Approximate values: calculated results with some random noise added.

For the point defect Si_Y in cubic Y2O3 (Ia-3, No. 206), the metastable charge-state transition level (0/-1) under the CBM at the approximate HSE level of theory is about 1.06 eV.
In the approximate HSE description of the Fe–vacancy pair moving on the Ga sublattice in wurtzite GaN (P6_3mc, No. 186, triply negative, unpaired electrons: 5), the highest saddle-point energy for solute jumps is about 1.41 eV.
Estimated segregation energy per defect for the Σ3(111) GB in Cu with one vacancy at the large-volume site and one at the small-volume site, in a 4× supercell (approximate r²SCAN): about -0.14 eV.
The approximate r²SCAN number for the Eb for (Mg_Si–S_O)′′ formed from Mg_Si′′ + S_O× (energy cost of separating the pair) of the (Mg_Si + S_O) complex in α-quartz SiO2 is about 0.27 eV.
The approximate HSE charge-state transition level (+6/+5) referenced to the VBM for the (F_O + N_O) complex in rutile SnO2 (remark: F_O–N_O(+6) can rearrange into a lower defect; F_O–N_O(+6) may not be converged; F_O–N_O(+5) may not be converged; the host may rearrange around F_O–N_O(+5); the host may rearrange around F_O–N_O(+6)) is 0.64 eV.
The highest saddle-point energy for solute jumps for the Bi–vacancy pair moving on the Si sublattice in 4H-SiC (P6_3mc, No. 186, doubly negative, unpaired electrons: 1), according to approximate HSE, is 1.92 eV.
